Learned estimates of DFT results (not simulated directly).

* SnSrTe2 (R-3m), (10-14) surface plane: ML-r2SCAN VBM depth below vacuum 4.35 eV
* Ba7TiAs16P8 (C2), (210) surface: ML-r2SCAN+rVV10 VBM depth below vacuum 4.12 eV
* RbLaZr3In3N9 (Cmc21), (130) surface: ML-r2SCAN VBM depth below vacuum 3.50 eV
* InAl3Te6 (P-31c), (10-10) surface: ML-r2SCAN+rVV10 VBM depth below vacuum 5.43 eV
* Li2HfO3 (C2/m), (10-1) surface: ML-r2SCAN VBM depth below vacuum 5.83 eV
* gallium(III) oxide (Pnma), (001) surface plane: ML-r2SCAN VBM depth below vacuum 7.49 eV
* Zn7LaLi10As9 (P4/nmm), (001) surface plane: ML-r2SCAN VBM depth below vacuum 3.41 eV
* SnCdLi2Se4 (P41), (100) surface plane: ML-r2SCAN+rVV10 VBM depth below vacuum 6.04 eV
* HgAlSiAs3 (Cc), (010) surface: ML-r2SCAN VBM depth below vacuum 5.34 eV
* Ra2O3H2 (R-3m), (0001) surface plane: ML-r2SCAN VBM depth below vacuum 3.68 eV
* Ge5Te4Se (I4/m), (001) surface plane: ML-r2SCAN+rVV10 VBM depth below vacuum 4.53 eV
* HfAg2Ge3O9 (P-1), (012) surface plane: ML-r2SCAN VBM depth below vacuum 6.33 eV
* GaFeSr6O9 (P63/mmc), (0001) surface plane: ML-r2SCAN+U VBM depth below vacuum 3.94 eV
* HgMg4S5 (R3m), (11-20) surface plane: ML-r2SCAN+rVV10 VBM depth below vacuum 6.00 eV
* C16H16BrNO (P21), (001) surface plane: ML-r2SCAN VBM depth below vacuum 5.32 eV
* FeH4P2O8 (C2/c), (010) surface plane: ML-r2SCAN+U+rVV10 VBM depth below vacuum 5.50 eV
* SnThRb2Te4 (P2/m), (100) surface plane: ML-r2SCAN+rVV10 VBM depth below vacuum 3.32 eV
* RhBi2Li3S6 (P3m1), (01-13) surface plane: ML-r2SCAN VBM depth below vacuum 4.97 eV
* HfGe2F8 (C2/m), (100) surface plane: ML-r2SCAN+rVV10 VBM depth below vacuum 7.40 eV
* Ca3Pt2SeO6 (P1), (1-10) surface: ML-r2SCAN+rVV10 VBM depth below vacuum 4.16 eV
* sodium antimonate (Pnma), (011) surface plane: ML-r2SCAN VBM depth below vacuum 6.16 eV
* Li6TeO6 (R-3), (0001) surface: ML-r2SCAN VBM depth below vacuum 5.22 eV
* Ge4SeO3 (P-1), (001) surface plane: ML-r2SCAN VBM depth below vacuum 5.15 eV
* PbLiKO2 (C2/m), (110) surface plane: ML-r2SCAN+U VBM depth below vacuum 4.01 eV